Predictions of a model fitted to DFT for possibly hypothetical materials

Formula, Functional, Remark, Electron barrier [eV]
P-31m Ta2N(10-10) on R3m Sb2TeSe2(0001), ML-r²SCAN+rVV10 with HSE06 band edges, this method failed a lab check, -0.10
cubic Li₂Se(110) covered by tetragonal Mo₅Si₃(110), ML-r²SCAN+rVV10 with HSE06 band edges, this method failed a lab check, 1.13
orthorhombic Rb₂ZnCl₄(011) covered by hexagonal MoP(101̄0), ML-r²SCAN+rVV10 with HSE06 band edges, this method failed a lab check, 3.24
4H SiC(0001)A covered by hexagonal Zr₂InN(0001), ML-r²SCAN+rVV10 with HSE06 band edges, this method failed a lab check, 1.64
Fm-3m NbN(100) on P21/m HfSe3(001), ML-r²SCAN+rVV10 with HSE06 band edges, this method failed a lab check, 0.24
"orthorhombic ZrO₂(110) covered by TaN(101̄0) (P6̄m2), coincidence cell 3", ML-r²SCAN+rVV10 with HSE06 band edges, this method failed a lab check, 2.07
Pnma Ir2Si(001) on Pm-3m KMgH3(110), ML-r²SCAN+rVV10 with HSE06 band edges, this method failed a lab check, 0.95
rhombohedral KLaO₂(101̄4) covered by cubic Fe(110), ML-r²SCAN+rVV10 with HSE06 band edges, this method failed a lab check, 1.93
orthorhombic Zn₂SnO₄(100) [spinel (110)] covered by cubic VRh₃(110), ML-r²SCAN+rVV10 with HSE06 band edges, this method failed a lab check, 0.15
P-6m2 WN(10-12) on Pca21 HfO2(110), ML-r²SCAN+rVV10 with HSE06 band edges, this method failed a lab check, 1.92
orthorhombic Ag₃PS₄(010) covered by hexagonal Nb₂GaC(0001), ML-r²SCAN+rVV10 with HSE06 band edges, this method failed a lab check, 1.39
cubic NaH(100) covered by cubic Mo₃Al₂C(110), ML-r²SCAN+rVV10 with HSE06 band edges, this method failed a lab check, 1.61
P21/m ZrTe3(001) on P-4m2 Ga2AsP(001) [zincblende (100)], ML-r²SCAN+rVV10 with HSE06 band edges, this method failed a lab check, 1.83
Fm-3m Ag(111) on P4/ncc Sr3SiO5(110), ML-r²SCAN+rVV10 with HSE06 band edges, this method failed a lab check, 3.56
orthorhombic PdF₄(010) covered by tetragonal NbGa₃(001), ML-r²SCAN+rVV10 with HSE06 band edges, this method failed a lab check, 0.79
rhombohedral CuFeO₂(011̄2) covered by cubic TiN(100), ML-r²SCAN+rVV10 with HSE06 band edges, this method failed a lab check, 0.65